# Values estimated by a neural network (not calculations)

crystal; symmetry; theory; result
palladium(111) contact to 1L platinum ditelluride; -; ML-r²SCAN+rVV10; work of adhesion W_adh for rigid separation 1.93 J/m2
Pb2LaO4; I4_1/a, tetragonal; ML-r2SCAN; αV/3 at room temperature 9.0 10⁻⁶/K